# Approximate values from a learned model for real and hypothetical materials

ML-DFT (r2SCAN) gives AgSc7B24O48 in P1 an effective hole mass of 10 m_0.
ML-r²SCAN+rVV10 predicts that Rb16SiGe7Br32F16 in C2/m has an effective hole mass of 4 m_0.
ML-DFT (r2SCAN) gives AlCaAsO in #186 an effective hole mass of 0.6 m_0.
ML-r²SCAN+rVV10 gives AlBi₂S₄Cl in #12 an effective hole mass of 0.8 m_0.
ML-r²SCAN+rVV10 gives Ce₂TlK₃S₆ in #12 an effective hole mass of 2.5 m_0.
ML-HSE06 with spin-orbit coupling where it matters, averaged at 300 K, over all directions predicts that SnMgAsP in #24 has an average effective mass of holes with the HSE06 hybrid functional of 0.5 m_0.
ML-r²SCAN+rVV10 predicts that ZnSb₂F₁₂ in #2 has an effective hole mass of 15 m_0.
ML-r²SCAN+U predicts that S₂MnP₂O₈ in #2 has an effective hole mass of 12 m_0.